Compound; Space group; System; Functional; Remark; Result
Ba3V2O8; R-3m; Pt on Ba's site; ML-HSE06; further charges may be stable; E_c − ε(0/1-) 1.63 eV
Nb3Tl2Bi8Sb2Se10; Cmmm, no. 65; -; ML-r2SCAN; probably metallic, and in good metals electrons carry most of the heat; minimum lattice thermal conductivity κ_min 0.328 W/m·K
TiSc4Al5; P4/mmm, no. 123; -; ML-r2SCAN; -; N(E_F) 0.493 per eV per atom
Sr3Mg2MnO6; P-43m, no. 215; -; ML-r2SCAN; -; C11 162 GPa
BSbO4; Pmn21; -; ML-r2SCAN shifted to the HSE06 gap; -; birefringence value (Δn) at λ = 589 nm 0.062
BiSbO4; Cmcm, no. 63; -; ML-r2SCAN shifted to the HSE06 gap; -; index of refraction for c-polarized light (589 nm) 2.20
Zn3GaNi3Pt12Au4; Cm, no. 8; -; ML-r2SCAN; -; mean acoustic wave velocity 2.07 km s⁻¹
VCoNiGa; F-43m, no. 216; -; ML-r2SCAN; -; Young's modulus 204 GPa
KRhO2; Fd-3m, no. 227; -; ML-r2SCAN shifted to the HSE06 gap; -; absorption coefficient at 589 nm from direct transitions 0.0 per μm
Gd3InO6; Ia-3, no. 206; -; ML-r2SCAN; -; cohesive energy per atom 6.39 eV atom⁻¹
Eu2InHfO6; P21/c; -; ML-r2SCAN; -; logarithmic derivative of the magnetic moment with respect to volume 0.10
YAg2C; P6_3/mmc, no. 194; -; ML-r2SCAN; -; lowest plasmon frequency 10.5 eV
K2Mg3Te4; Ibam, no. 72; -; ML-r2SCAN+rVV10; -; Young's modulus 26.2 GPa
K2Hg6PbF16; Ima2; -; ML-r2SCAN shifted to the HSE06 gap; -; index of refraction for c-polarized light (589 nm) 1.77
Sr5CaMg6; Immm; -; ML-r2SCAN; -; highest plasma frequency ω_p in any direction 4.13 eV
KMgBr3; P6_3/mmc, no. 194; -; ML-r2SCAN+rVV10; -; ΔE to next CB 0.79 eV
HfF3; P4/mmm, no. 123; -; ML-r2SCAN+D4; -; DOS at the Fermi level 0.196 per eV per atom
TmZrSn; P-62m, no. 189; -; ML-r2SCAN; -; C11 135 GPa
Ba(BF4)2; Fddd; -; ML-r2SCAN; -; electron effective mass along [001] 0.65 m_0
Sr4Sm3O7(BO3); Amm2, no. 38; -; ML-r2SCAN+U; -; phonon free energy at 1000 K -272 meV per atom
SrCaO2; R-3m; -; ML-r2SCAN; -; maximum phonon frequency 520 cm^-1
Ho3AgSnTe7; P6_3, no. 173; -; ML-r2SCAN; -; integrated intensity of the strongest infrared absorption band 628 km/mol
In14NbBi14; P-1, no. 2; -; ML-r2SCAN+rVV10; -; Young's modulus 34.4 GPa
BaSr2Zn3; P4/mmm, no. 123; -; ML-r2SCAN; -; N(E_F) 0.681 per eV per atom